Estimates, from a fitted model

# ML-estimated Young's modulus E [GPa]; ML-estimated total thermal conductivity [W/(m K)]; ML-estimated bulk modulus [GPa]
Ni<sub>0.94</sub>Co<sub>0.06</sub> = 226 122 191
Zr<sub>0.7</sub>Ti<sub>1.3</sub>O<sub>4</sub> = 231 3.54 173
Zr<sub>3</sub>Mn<sub>2</sub>B<sub>4</sub>N = 337 12.0 196
AlZn<sub>0.83</sub>Cu<sub>0.17</sub> = 116 66 85
TaSi2C = 300 27.7 192
Fe<sub>6</sub>Te = 135 11.1 112
Ti<sub>0.5346</sub>Zr<sub>0.0054</sub>Ta<sub>0.38</sub>V<sub>0.08</sub>C = 501 21.0 278
Mo<sub>2</sub>BaSm<sub>2</sub>O<sub>7</sub> = 183 2.84 144
HfP<sub>2</sub>O<sub>7</sub> (space group Pa-3) = 138 6.9 98
Ba<sub>0.92</sub>Ni<sub>4</sub>Sb<sub>2.67</sub>Sn<sub>9.33</sub> (space group Im-3) = 106 16.3 84
Eu2Si2O7 = 151 4.99 129
Al<sub>2</sub>CaGd<sub>2</sub>O<sub>7</sub> (space group I4/mmm) = 266 3.28 180
RhTa<sub>3</sub> = 295 22.8 245
KSbH<sub>2</sub>SO<sub>3</sub> = 29.2 1.03 21.1
K2CaO2 = 64 3.65 49.9
Ti<sub>0.36</sub>Ta<sub>0.43</sub>V<sub>0.21</sub>C<sub>0.99</sub>N<sub>0.01</sub> = 505 19.1 287
LaHo2TaO7 = 203 1.06 146
NiPtSb = 138 21.4 166
Cr<sub>0.21</sub>Zr<sub>0.79</sub>N<sub>0.73</sub> = 304 13.7 210
B<sub>2</sub>InRu<sub>5</sub> = 261 16.9 250
HfSbRu = 152 10.4 156
WRh<sub>4</sub> = 372 37.0 292
Zr<sub>0.25</sub>Hf<sub>0.75</sub>C<sub>0.87</sub> = 414 34.0 228
Lu0.4Tm0.6 (space group P63/mmc) = 71 11.7 46.4